Predictions of a model fitted to DFT for materials that may not exist (not calculations)

When two-layer LiSbO$_2$ is calculated with ML-r2SCAN+rVV10 (remark: this method failed a lab check), the work of separation is 0.275 J m⁻².
When two-layer PdF$_4$ is calculated with ML-r2SCAN+rVV10 (remark: this method failed a lab check), the work of separation is 0.310 J m⁻².
When two-layer CdBr$_2$O$_6$ is calculated with ML-r2SCAN+rVV10 (remark: this method failed a lab check), the work of separation is 0.557 J m⁻².
When two-layer Zr$_2$PS$_2$ is calculated with ML-r2SCAN+rVV10 (remark: this method failed a lab check), the work of separation is 0.327 J m⁻².
We ran ML-r2SCAN+rVV10 on two-layer V$_2$Te$_3$ (remark: this method failed a lab check) and found that its work of separation is 0.343 J m⁻².
When two-layer Nb$_3$TeI$_7$ is calculated with ML-r2SCAN+rVV10 (remark: this method failed a lab check), the work of separation is 0.259 J m⁻².
When two-layer MgFe$_2$S$_4$ is calculated with ML-r2SCAN+rVV10 (remark: this method failed a lab check), the work of separation is 0.336 J m⁻².
When two-layer GaSiTe$_3$ is calculated with ML-r2SCAN+rVV10 (remark: this method failed a lab check), the work of separation is 0.271 J m⁻².
We ran ML-r2SCAN+rVV10 on two-layer BiFeTe$_3$ (remark: this method failed a lab check) and found that its work of separation is 0.332 J m⁻².
We ran ML-r2SCAN+rVV10 on two-layer I$_2$Te$_2$Se (remark: this method failed a lab check) and found that its work of separation is 0.275 J m⁻².
When two-layer PdP$_2$ is calculated with ML-r2SCAN+rVV10 (remark: this method failed a lab check), the work of separation is 0.432 J m⁻².
When bilayer Pd3Pb2Te2 is calculated with ML-r2SCAN+rVV10 (remark: this method failed a lab check), the work of separation is 0.572 J m⁻².